Predictions of a model fitted to DFT for materials that may not exist

compound; symmetry; functional; volume per atom [Å³/atom]
CuZn2CoGe2O8; C222_1; ML-r2SCAN+U; 11.4